Source of all values: a machine-learned model estimating the named method's output, not calculations or measurements. Some random noise has been added.

For the binding energy Eb (neutral defects, > 0 is attractive) for the Ru interstitial paired with the H interstitial (Ru_i–H_i) in 4H-SiC, the ML-predicted HSE value is about 1.9 eV.
According to ML-predicted HSE, the binding energy (positive if they attract) (between neutral defects) for a Cu–Na defect pair (Cu(Al)–Naᵢ) in rhombohedral lanthanum aluminate equals 4.21 eV.
The ML-predicted r²SCAN functional places the impurity-modified work of separation for the Ga(010)/W<sub>2</sub>C(111) (ζ-Fe2N structure) stack with 12.2 atoms of manganese per square nanometre between the layers (remark: not checked against measurements) at about 4.1 J/m2.
Q: What is the ML-predicted HSE association energy for neutral pair from neutral constituents (positive if bound) for a phosphorus–sodium defect pair (P(O)–Na(i)) in magnesia? A: about 5.2 eV.
The table lists the ML-predicted HSE neutral-interstitial binding energy for the palladium interstitial added to a single Te2V defect in diamond cubic Si (Fd-3m) as about 2.6 eV.
At the ML-predicted r²SCAN level, the dopant segregation energy (positive if the dopant prefers the semiconductor interior to every interface site) for the vanadium interstitial sitting between the Mo (bcc) film and the Si(111) surface (remark: an idealized interface) is about -2.46 eV.
For the Ga–Ga complex (Ga_Si–Ga_Si) in zinc blende SiGe (F4̄3m, an ordered alloy), we find the ML-predicted HSE pairing energy for neutral defects (energy cost of separating the pair) to be 0.5 eV.
Here the pair binding energy (isolated defects minus complex) for neutral pair from neutral constituents for interstitial Fe next to interstitial W in diamond cubic Si (Fd-3m) is given by ML-predicted HSE as 0.9 eV.
For the tellurium-on-Si substitution located at the Si(110)/GdSi<sub>2</sub> boundary (remark: an idealized interface), the ML-predicted r²SCAN dopant segregation energy (best interface site relative to the semiconductor interior, negative if the interface is preferred) is -2.8 eV.
For a system consisting of one hydrogen atom in an interstitial position at the ZrSi/Ge(110) interface (remark: an idealized interface), the ML-predicted r²SCAN minimum segregation energy (interface minus semiconductor interior, at the most favourable site) is -1.4 eV.
This section concerns a complex of Mo on a lattice site and Zr on a lattice site in Si-I, whose binding energy Eb for neutral defects (> 0 is attractive) in ML-predicted HSE is about 2.3 eV.
Question: For a S_O-Cr_Mg pair in MgO (Fm-3m), what is the binding energy E_b (neutral pair from neutral constituents, > 0 is attractive) in ML-predicted HSE? Answer: 0.7 eV.
The ML-predicted r²SCAN best-site segregation energy (interface minus semiconductor interior) for the N_i defect where Y<sub>3</sub>Si<sub>5</sub> meets Ge(001) (remark: an idealized interface) is -2.8 eV.
